film of YIn₃ on 3C-SiC(100) by ML-r2SCAN with HSE06 band edges (remark: this method failed a lab check) => electron barrier 0.39 eV
film of Er₂Pt on Si(111) by ML-r2SCAN with HSE06 band edges (remark: this method failed a lab check; 4f levels left out) => electron barrier 0.34 eV